Formula & Theory & Remark & Result \\
\hline
In$_{0.125}$Ga$_{0.875}$As$_{0.625}$P$_{0.375}$/HgZnSe (Hg content 6.25%) grown on GaAs(001) & ML-HSE06+SOC & this method failed a lab check & E$_{c}$(Hg$_{0.0625}$Zn$_{0.9375}$Se) - E$_{c}$(In$_{0.125}$Ga$_{0.875}$As$_{0.625}$P$_{0.375}$) -0.08 eV \\
Si$_{0.6875}$Ge$_{0.25}$Sn$_{0.0625}$/SiGe (Ge content 96.875%) grown on Si$_{0.5}$Ge$_{0.5}$(001) & ML-HSE06+SOC & this method failed a lab check & E$_{c}$(Si$_{0.03125}$Ge$_{0.96875}$) - E$_{c}$(Si$_{0.6875}$Ge$_{0.25}$Sn$_{0.0625}$) 0.33 eV \\